Calculated results with some random noise added

## monoclinic HfO2, S_O-V_O complex
approximate HSE06 results
remark: a level of S_O–v_O may be missing
transition level for +2/+1 relative to the VBM: 3.71 eV

## wurtzite GaN, As on N's site next to Fe on Ga's site
approximate HSE06 results
binding energy of the -1 complex: 0.55 eV

## cubic Y2O3 (Ia-3), N_O-V_Y pair
approximate HSE06 results
charge-conserving binding energy for N_O(+4) + v_Y(0) → N_O–v_Y(+4): 4.76 eV

## orthorhombic Si2N2O, H_i interstitial beside the O vacancy
approximate HSE06 results
remark: the atom fills the vacancy
ε(+1/-1) − E_V: 4.04 eV

## rutile GeO2 (P42/mnm), As_Ge-V_O complex
approximate HSE06 results
equilibrium binding energy at the valence band's top: -0.98 eV

## wurtzite AlN (P63mc), nearest-neighbor pair of Li in place of one Al atom and Hf on the Al site
approximate HSE06 results
transition level above valence band (0/-1): 1.24 eV

## silicon, nearest-neighbour configuration of C occupying one Si site and one P atom in place of a host Si atom
approximate HSE06 results
binding energy for C_Si(0) + P_Si(+1) + 2 e⁻ → C_Si–P_Si(-1): -0.32 eV

## 4H-SiC, P_C-S_C pair
approximate HSE06 results
ε(+2/+1) above the valence band maximum: 2.56 eV

## GaAs (F-43m), helium migration by the interstitial mechanism, zinc-blende, charge 0
approximate r2SCAN results
migration enthalpy (in all three dimensions): 0.7 eV

## β-Si3N4 (P63/m), nearest-neighbor pair of a vacancy on the N site and P at a Si site
approximate HSE06 results
remark: P_Si–v_N can rearrange into a lower defect
binding energy (positive if they attract) (P_Si(-1) + v_N(-2) → P_Si–v_N(-3)): 2.69 eV

## monoclinic ZrO2, single Ta atom replacing Zr next to Mg on the Zr sublattice
approximate HSE06 results
remark: the host may rearrange around Mg_Zr–Ta_Zr(+1)
energy lowering upon pairing, Mg_Zr(0) + Ta_Zr(+1) → Mg_Zr–Ta_Zr(+1): -0.26 eV

## In0.5Ga0.5As, with In and Ga in alternate (001) planes (the real alloy is mostly random), complex of Zn on the Ga sublattice and the Te_As substitutional defect at nearest-neighbour separation
approximate HSE06 results
binding energy for all-neutral constituents: 0.66 eV

## HfZrO4 (Pc), N-on-O substitution and the Al-on-Zr substitution on neighbouring sites, an ordered alloy
approximate HSE06 results
equilibrium binding energy at the conduction band's bottom: -0.62 eV

## hexagonal La2O3, Al in place of one La atom next to N in place of one O atom
approximate HSE06 results
energy released by the reaction Al_La(0) + N_O(-1) → Al_La–N_O(-1): -0.14 eV

## rutile SnO2, Zn occupying one Sn site and Zn substituting for Sn on neighbouring sites
approximate HSE06 results
remark: the host may rearrange around Zn_Sn–Zn_Sn(-1); the host may rearrange around Zn_Sn–Zn_Sn(-2)
transition level for -1/-2 relative to the VBM: 1.28 eV

## rhombohedral LaAlO3, 1NN complex of N on the O sublattice with an extra H atom between lattice sites
approximate HSE06 results
0/-2 level, VBM-referenced: 5.35 eV

## hafnon, HfSiO4, substitutional P on the Si sublattice beside N on the O site
approximate HSE06 results
remark: N_O–P_Si(-4) has rearranged away from the named sites; some electrons of N_O–P_Si(-4) may be the host's own; some electrons of P_Si(-3) may be the host's own
binding energy (positive if they attract) (N_O(-1) + P_Si(-3) → N_O–P_Si(-4)): -0.82 eV

## litharge-type SnO, interstitial Au in the +1 charge state
approximate r2SCAN results
diffusion barrier (within the (0 0 1) plane): 0.06 eV

## rock-salt MgO, Al atom occupying a Mg site paired with a F atom occupying an O site
approximate HSE06 results
thermodynamic +2/0 level above the valence band: 6.31 eV

## WSe2 (P63/mmc), interstitial titanium diffusion, bulk 2H, charge +1, unpaired electrons: 3
approximate r2SCAN results
rate-limiting migration barrier (within the (0 0 1) plane): 0.71 eV

## diamond-cubic Ge (Fd-3m), B_Ge-O_i pair
approximate HSE06 results
binding energy (positive if they attract) (Fermi level at the valence band's top): 0.82 eV

## alpha-Al2O3, 1NN complex of one Ga atom in place of a host Al atom with one C atom in place of a host Al atom
approximate HSE06 results
remark: C_Al–Ga_Al(-1) has rearranged away from the named sites; C_Al–Ga_Al(-4) has rearranged away from the named sites; the host may rearrange around C_Al–Ga_Al(-4); C_Al–Ga_Al(-4) may not be converged
E(-1/-4) − E_VBM: 5.73 eV

## GaP (F-43m), Hf migration by the vacancy mechanism, zinc-blende, on Ga's site, paired with a vacancy of Ga, charge -2
approximate r2SCAN results
energy barrier for diffusion (excluding formation) (in all three dimensions): 2.02 eV

## α-quartz SiO2 (P3221), Si vacancy
approximate HSE06 results
remark: the host may rearrange around v_Si(-2)
distance of the 0/-2 level below the conduction band: 3.33 eV